Estimates, from a fitted model

Columns: ML-estimated enthalpy of formation ΔH_f [eV/at.]; ML-estimated thermal conductivity [W/(m K)]; ML-estimated bulk modulus [GPa]; ML-estimated melting point [K]; ML-estimated Debye temperature [kelvins]
Ti2Mn3Si, -0.52 8.5 152 1800 530
Cs3CrH6O6, -1.5 0.89 24.4 790 220
FeN3, 0.48 12.9 65 780 450
YbF2, -4.0 2.72 84 1700 320
GdBiO3, -2.5 1.47 86 1700 280
Ta2Br0.0086N0.8514, -0.9 19.6 290 2800 370
NdCdB5O10, -2.8 3.08 136 1400 560
PdIn3, -0.38 28.5 77 770 210